formula & symmetry & method & estimated band gap [eV] \\
\hline
PbAu$_{2}$GeSe$_{3}$S & No. 8 & ML-HSE06+D3 & 1.4 \\
Sr$_{3}$Cu$_{2}$Zn$_{2}$Sb$_{4}$ & No. 164 & ML-HSE & 0.1 \\
Sc$_{11}$P$_{4}$S$_{6}$ & No. 82 & ML-HSE & 0.0 \\
HfO(NO$_{3}$)$_{2}$ & No. 62 & ML-G0W0 with spin-orbit coupling & 6.7 \\
Rb$_{2}$TiPoSe$_{2}$ & No. 12 & ML-HSE & 1.7 \\
Cs$_{2}$FeCl$_{4}$ & No. 139 & ML-HSE & 3.8 \\
Ta$_{2}$RhGaO$_{6}$ & No. 1 & ML-HSE & 1.9 \\
SrVCoIn$_{2}$ & No. 119 & ML-HSE & 0.0 \\
T-GdTaO$_{4}$ & - & ML-HSE & 6.2 \\
Ba3Sr3Lu2Bi2Ru2O18 & P1 & ML-HSE & 1.3 \\
CoSn$_{3}$F$_{3}$ & No. 13 & ML-HSE & 0.5 \\
Mg$_{4}$O(AsO$_{4}$)$_{2}$ & No. 62 & ML-HSE & 5.2 \\
ordered LiMg$_{0.5}$Zn$_{0.5}$F$_{3}$ & No. 146 & ML-HSE & 8.3 \\
Sr$_{3}$SnO$_{4}$ & No. 160 & ML-HSE & 2.7 \\
CdAlFeO4 & I-4 & ML-HSE & 3.9 \\
Na$_{2}$O & No. 224 & ML-HSE & 2.9 \\
Sr$_{3}$Co$_{2}$IrO$_{9}$ & No. 5 & ML-HSE & 1.6 \\
SrSb$_{2}$S$_{4}$ & No. 14 & ML-HSE & 2.1 \\
Cu$_{2}$CrO$_{4}$ & No. 141 & ML-HSE & 1.8 \\
C$_{6}$H$_{7}$NS & No. 7 & an ML model of an optimally tuned hybrid with spin-orbit coupling & 5.3 \\
Cd3Ga2S6 & C2 & ML-G0W0 with spin-orbit coupling & 3.0 \\
RbAs$_{3}$O$_{6}$ & No. 15 & ML-HSE & 5.0 \\
Bi3W4P3S8 & P3 & ML-HSE & 0.8 \\
RbNa$_{2}$TaO$_{4}$ & No. 121 & ML-HSE & 5.6 \\